Estimated by a model fitted to DFT

ML-r²SCAN+rVV10 predicts that NaBr(110) on top of GaAs(100) has a work of separation (WoS) of 0.42 J/m2. ML-r²SCAN+rVV10 predicts that Cmce CoGe2(110) on P-6m2 NbN(10-12) has a work of separation (WoS) of 4.12 J/m2. ML-r²SCAN+rVV10 gives Zr(0001) on Ga2O3(11−20) (corundum structure) (remark: this method failed a lab check: a work of adhesion's change between two substrates) an interfacial cleavage energy of 3.97 J/m2. ML-r²SCAN+rVV10 gives CoSi2(111) on top of Ni2Si(001) a work of separation (WoS) of 3.18 J/m2.